Estimates, from a fitted model

# ML-estimated index of refraction; ML-estimated high-frequency relative permittivity
Sr2ZrRuO6, 2.28, 5.4
Li2H2MoO5, 1.64, 2.68
KBe0.14Co0.86F3, 1.46, 2.11
Al5Pb2WBrO12, 1.85, 3.24
ScNO4, 1.77, 3.16
ZnH6Te2Ge8, 3.00, 8.1
NiS0.98Te0.02 (P42/mmc), 3.82, 13.0
BaWCl7, 1.95, 3.80
Cs2Ca2W3O12 (P213), 1.72, 2.96
Sr2HoNbO6, 2.05, 4.19
Cr3O4F, 2.28, 4.98
YbCu4B3O10 (Cm), 1.93, 3.62
Al2GeO5 (Pnma), 1.71, 2.85
K3Ta3Zr2O13, 1.97, 3.81
Be3Br4I4Li2, 1.86, 3.40
HgGa2Te4, 3.37, 9.9
Na3Pd2Cl7, 1.75, 3.09
KH(CN)2, 1.41, 2.07
TaAg3S4, 2.26, 4.76
Ag3MnPCO7, 1.87, 3.50
SrAl2Ge2O8, 1.63, 2.61
Pb0.621Cd0.3Eu0.079F1.95I0.05, 1.73, 3.00
Ca3TeO6, 1.82, 3.37
KSc3H6S2O14 (R32), 1.64, 2.79
CaCoPHO5, 1.71, 2.95
Sm0.7Fe0.3F3, 1.55, 2.37
K4Fe3F10 (Cmce), 1.45, 2.09
RbGaO2, 1.72, 2.90
Ca1.03Mn0.84Mg0.115Fe0.015C2S0.06O5.94, 1.69, 2.83
Ca3Y2H12O12, 1.64, 2.85
RbZnFeF6, 1.49, 2.22
Tb2KO6Cl3, 1.67, 2.85